Estimated by a model fitted to DFT

## monoclinic HfO2 (space group P21/c), Ti atom occupying a Hf site beside a Hf_O substitution
estimated HSE06 results
remark: shallow levels aren't counted
CBM-referenced depth of ε(-2/-3): 0.08 eV